# Surrogate-model predictions for real and hypothetical materials

* BaGa2Te2S2 [Cccm]: ML-r²SCAN+rVV10 and r²SCAN electron Frohlich coupling 1.09
* LiGa2(OH)6Cl [P6_3/mcm, #193]: ML-r²SCAN+rVV10 and r²SCAN electron Frohlich coupling 2.51